Estimates, from a fitted model

For each compound: ML-estimated band gap [electron-volts]; ML-estimated volume per atom [Å³/atom]; ML-estimated melting temperature T_m [K]
ordered Rb2.75Li0.25VO4: 3.9, 19.33, 1200
CaSe0.8O0.2: 3.9, 23.6, 2100
Ti6FCl15: 1.9, 23.0, 800
Mg3In2Ge3P8: 2.1, 22.8, 1200
Zn0.8Mn0.2In2Se4: 1.8, 26.9, 1300
Br8Fe2Ni: 1.9, 27.4, 590
TaCu4S4: 2.2, 18.38, 1300
Zn4.25GaSn1.75O8: 3.0, 13.09, 1500